Formula & Symmetry & Functional & Plasma energy ħω_p (r2SCAN) [eV] \\
\hline
La$_6$Ta$_5$Ga$_9$Hg$_{12}$Pt & Cmce, #64 & ML-DFT-r2SCAN & 2.1 \\